Task: estimate the ML-r2SCAN+rVV10 with HSE06 band edges result for Vac(Se) in platinum diselenide (PtSe2) [R3m, no. 160] (remark: further charges may be stable).
Answer: acceptor ionization energy (0/-) 0.59 eV